# Machine-learning estimates for possibly hypothetical materials (not first-principles results)

## In(101) deposited on MgF2(101)
ML-r²SCAN+rVV10 results
remark: this method failed a lab check
work of separation: 0.32 J/m²

## amorphous Ge39Si20Te6S35
ML-r²SCAN with HSE06's shift results
remark: a learned potential made the glass; this method failed a lab check
estimated Tauc gap: 0.93 eV

## Rb2Ca2Si3O9 [Pc], (010) surface
ML-DFT (r2SCAN) results
surface energy: 0.79 J/m²

## La2Si2O7 [C2/m], (111) surface, from the bulk band edges
ML-DFT (r2SCAN) results
ionization potential: 5.88 eV

## ZnAu8 (110) surface [I4/mmm]
ML-DFT (r2SCAN) results
work function: 5.03 eV

## Mn dissolved in Co at 450 K
ML-DFT (r2SCAN) results
free energy of segregation to grain boundaries: -0.26 eV

## Sn6Cd3In [P2_1/m]
ML-r²SCAN, from the Fermi surface results
mean plasma frequency: 5.04 eV

## KGd(CO3)2 [C2/c]
ML-DFT (r2SCAN) results
remark: without LO-TO splitting
highest zone-center phonon frequency: 1558 cm⁻¹

## CaHBr in bilayer form
ML-r²SCAN+rVV10 results
remark: this method failed a lab check
work of separation: 0.278 J/m²

## CuMgBa(PO4)3 [R3c]
ML-DFT (r2SCAN) results
bulk modulus: 94 GPa

## Co(0001) on Sn-ended Zr2SnC(0001) (211 MAX structure)
ML-r²SCAN+rVV10 results
remark: this method failed a lab check
work of separation: 3.08 J/m²

## film of a-HfZrO4 on 4H-SiC
ML-r²SCAN with hybrid band edges results
remark: a learned potential made the glass; this method failed a lab check
electron barrier: 0.56 eV

## CsK3Sb2O5 [Cm]
ML-DFT (r2SCAN) results
hole mass: 5.0 m_e

## La4GeBiN [Cmcm]
ML-r²SCAN+rVV10 results
formation energy: -1.14 eV per atom

## Ac2Mo3O12 [C2/c]
ML-DFT (r2SCAN) results
mean lattice thermal conductivity with one isotope of each element at 300 K by the Boltzmann equation in r2SCAN: 1.28 W/(m K)

## TmAl [Cmcm], Al and Tm on each other's sites, charge: 0
ML-DFT (r2SCAN) results
energy to exchange two nearby atoms: 3.27 eV